Estimated by a model fitted to DFT

ML-estimated r²SCAN+rVV10 predicts that HoHg(111) (Pm-3m) with a W2B(101) (I4/mcm) overlayer has a work of separation of 3.39 J/m².

ML-estimated r²SCAN+rVV10 predicts that Zr(0001)/CuAl2-type W2B(101) (remark: this method has passed no lab check, and failed one on pairs that react) has a work of separation of 5.18 J/m².

ML-estimated r²SCAN+rVV10 gives Ru(0001) on NaF(001) (rock salt structure) (remark: this method failed a lab check: a work of adhesion's change between two substrates) a work of separation of 0.46 J/m².

ML-estimated r²SCAN+rVV10 gives R-3m NaScO2(10-14) on C2/m MgV2O6(001) a work of separation of 1.05 J/m².